| crystal | symmetry | method | remark | estimated E_gap [eV] |
|---|---|---|---|---|
| orthorhombic Pt2Al2Sn | Cmcm, No. 63 | ML-hybrid DFT (HSE06) | - | 0.00 |
| tetragonal Ag2ZnSiS4 | I-4, No. 82 | ML-HSE06+D3 | - | 2.92 |
| monoclinic Lu3ONS2 | C2/m, No. 12 | ML-hybrid DFT (HSE06) | - | 3.23 |
| rhombohedral Li2HfMoO6 | R3, No. 146 | ML-GW (G0W0@r²SCAN) | - | 4.35 |
| triclinic Na12Mn10Si9PbO38 | P-1, No. 2 | ML-hybrid DFT (HSE06) | - | 2.38 |
| Mn2WO3 | C2 | ML-hybrid DFT (HSE06) | - | 0.70 |
| TiAlCdAg2S5 | I-42m | ML-hybrid DFT (HSE06) | - | 1.66 |
| orthorhombic BaCeAgTe2Se | Cmcm, No. 63 | ML-hybrid DFT (HSE06) | - | 1.81 |
| monoclinic Ag2Au4Sc3Rh3O12 | C2/m, No. 12 | ML-hybrid DFT (HSE06) | - | 2.09 |
| tetragonal NaHoGa2F8 | P4/nbm, No. 125 | ML-hybrid DFT (HSE06) | 4f levels left out | 5.57 |
| monoclinic U3Mn2Tl6Br15F10 | Cm, No. 8 | ML-hybrid DFT (HSE06) | - | 2.17 |
| triclinic Na3Al2Si3Sb2Te3 | P1, No. 1 | ML-G0W0 with spin-orbit coupling | - | 1.62 |
| AgInSiSe4 | R3 | ML-hybrid DFT (HSE06) | - | 2.29 |
| Sr3O2Cl2 | C2/m | ML-hybrid DFT (HSE06) | - | 4.47 |
| monoclinic KAuBrCl2 | C2/m, No. 12 | ML-hybrid DFT (HSE06) | - | 1.17 |
| orthorhombic RbNaS3 | Cmc21, No. 36 | ML-hybrid DFT (HSE06) | - | 2.43 |